compound, symmetry, system, functional, remark, result
Na₂BPdF₇, C2, (1 1 1̄) facet, ML-DFT-r2SCAN, -, surface formation energy 0.3 J/m2
Li₄V₂HgMo₄O₂₀, C2/c, -, ML-DFT-r2SCAN, -, ion-clamped dielectric constant (r²SCAN) 3.7
YSc3Al3In3Cu2, P4mm, -, ML-DFT-r2SCAN, -, heat of formation -0.5 eV per atom
RuAl(110) on WO3(−101) (monoclinic tungsten trioxide structure), -, -, ML-r2SCAN+rVV10, this method failed a lab check, reversible work per unit area to separate the interface into two free surfaces 0.9 J/m2
InAlHfGaOx glass (In:Al:Hf:Ga = 51:27:14:8), -, -, ML-r2SCAN+rVV10, a learned potential made the glass, Young's modulus 121 GPa
Cr₅Sb₂PO₁₇, C2/c, -, ML-r2SCAN+U, without LO-TO splitting, top zone-centre optical mode 951 1/cm
Li₆Cu₂CS₆, C2/m, "F_S defect, in the growth limit that most favours this defect", ML-r2SCAN with HSE06 band edges, further charges may be stable, defect formation energy at mid-gap 1.9 eV
ML ZrS₃/Cu₃Au(111), -, -, ML-r2SCAN+rVV10 with HSE06 band edges, this method failed a lab check, n-type SBH 0.1 eV